A fitted model's guesses for materials that may not exist:

[ML-r²SCAN+U] Zn2Mn2Nb2O9 in P-3c1: mh = 4 m_0
[ML-r²SCAN+rVV10] KLiS in P4/nmm: mh = 1.6 m_0
[ML-DFT-r2SCAN] monoclinic Zr2Ta6Zn8Sn3O30 in Cm: mh = 5 m_0
[ML-r²SCAN+rVV10] monoclinic C4H8Te4 in P21/c: mh = 1.0 m_0
[ML-DFT-r2SCAN] monoclinic SrAg2Hg3As4O12 in C2/m: mh = 1.9 m_0
[ML-r²SCAN+rVV10, averaged at 300 K] orthorhombic ordered AlGe0.5Si0.5SbO6 in Cmm2: ⟨mh*⟩ = 1.5 m_0
[ML-r²SCAN, averaged at 300 K, over all directions] monoclinic La2WO6 in C2/m: ⟨mh*⟩ = 2.9 m_0
[ML-r²SCAN+rVV10] C15H6ClNO3 in P1: mh = 6 m_0